## Se3Ta2 [C2/m, monoclinic]
ML-DFT-r2SCAN results
hydrostatic bulk modulus: 48 GPa

## Bi8Se3 [R-3m, rhombohedral]
ML-r²SCAN+rVV10 results
hydrostatic bulk modulus: 35 GPa